Estimates for ideal, clean interfaces

| Formula | Theory | Remark | Interfacial work of separation [J m-2] |
|---|---|---|---|
| Pm-3m LaPb3(110) on Cmc21 Zn2PN3(100) | ML-predicted r²SCAN+rVV10 | this method failed a lab check: work of separation | 1.1 |
| I4/mcm Ta2Ni(211) on R-3m RbLaS2(10-14) | ML-predicted r²SCAN+rVV10 | this method failed a lab check: work of separation | 1.58 |
| film of NaF (100) on MgSiN$_2$ (010) | ML-predicted r²SCAN+rVV10 | - | 0.6 |
| film of cubic La (110) on BaAg$_2$ (112) | ML-predicted r²SCAN+rVV10 | - | 1.54 |
| film of Ni$_3$Se$_2$ (10-11) on Zr$_2$Si (001) | ML-predicted r²SCAN+rVV10 | - | 3.31 |
| Im-3m Ra(110) on Cmm2 V2MoO8(010) | ML-predicted r²SCAN+rVV10 | this method failed a lab check: work of separation | 2.86 |
| film of Hf$_3$AlN (010) on SiO$_2$ (101) (I-42d) | ML-predicted r²SCAN+rVV10 | this method failed a lab check: work of separation | 3.05 |
| film of Tm$_2$O$_2$S (0001) on AgGaS$_2$ (110) | ML-predicted r²SCAN+rVV10 | - | 0.68 |
| film of NiSb (10-10) on hexagonal NbN (10-11) | ML-predicted r²SCAN+rVV10 | - | 2.43 |
| film of TmAu (110) on MgO (100) | ML-predicted r²SCAN+rVV10 | this method failed a lab check: work of separation | 0.9 |
| Cmcm YSi(111) on Pca21 Bi2MoO6(100) | ML-predicted r²SCAN+rVV10 | this method failed a lab check: work of separation | 1.61 |
| P63/mmc Os(10-10) on Pnma PtSi(100) | ML-predicted r²SCAN+rVV10 | - | 4.11 |
| film of Pd$_3$S (110) on body-centered cubic W (100) | ML-predicted r²SCAN+rVV10 | - | 4.72 |
| I4/mmm In(101) on Pmmn Ag3Sn(001) | ML-predicted r²SCAN+rVV10 | - | 1.2 |
| film of Sb$_2$Te (0001) on Mg (10-11) | ML-predicted r²SCAN+rVV10 | - | 0.88 |
| film of LaRu$_2$ (100) on Cu$_2$ZnSnS$_4$ (100) | ML-predicted r²SCAN+rVV10 | this method failed a lab check: work of separation | 2.97 |
| film of PtIn$_2$ (111) on Fe$_4$N (111) | ML-predicted r²SCAN+rVV10 | - | 2.65 |
| film of LuPd (110) on Rh (110) | ML-predicted r²SCAN+rVV10 | - | 4.31 |
| film of CuS (0001) on Zr$_5$Si$_3$ (10-10) | ML-predicted r²SCAN+rVV10 | - | 4.25 |
| film of A15 W (111) on LaSeF (0001) | ML-predicted r²SCAN+rVV10 | this method failed a lab check: work of separation | 1.34 |
| film of Ru (0001) on GdGaO$_3$ (110) | ML-predicted r²SCAN+rVV10 | this method failed a lab check: work of separation | 1.74 |
| film of YB$_4$ (100) on BaSnO$_3$ (100) | ML-predicted r²SCAN+rVV10 | this method failed a lab check: work of separation | 3.27 |
| Cmc21 K2Se3(110) on Fm-3m PbS(111) | ML-predicted r²SCAN+rVV10 | - | 0.53 |
| film of PrCd (100) on cubic TaN (100) | ML-predicted r²SCAN+rVV10 | - | 1.97 |
| CuPd (110) bonded to Mo$_2$C (110) (ζ-Fe2N structure) | ML-predicted r²SCAN+rVV10 | this method has passed no lab check, and failed one on pairs that react | 3.76 |
| film of TmAu (111) on BaAgSb (0001) | ML-predicted r²SCAN+rVV10 | this method failed a lab check: work of separation | 1.21 |
| film of Ti$_3$AlC$_2$ (0001) on Nb$_2$GaC (0001) | ML-predicted r²SCAN+rVV10 | - | 4.97 |
| film of ZrAl$_3$ (101) on Nb$_2$AlC (0001) | ML-predicted r²SCAN+rVV10 | - | 3.92 |
| film of V$_6$Si$_5$ (110) on TaB (010) | ML-predicted r²SCAN+rVV10 | - | 5.28 |
| film of In (101) on ZrSiO$_4$ (100) | ML-predicted r²SCAN+rVV10 | this method failed a lab check: work of separation | 0.59 |
| film of FePd (101) on rhombohedral LaAlO$_3$ (0001) | ML-predicted r²SCAN+rVV10 | this method failed a lab check: work of separation | 1.14 |
| film of Sb (0001) on Y$_3$TaO$_7$ (110) | ML-predicted r²SCAN+rVV10 | this method failed a lab check: work of separation | 0.4 |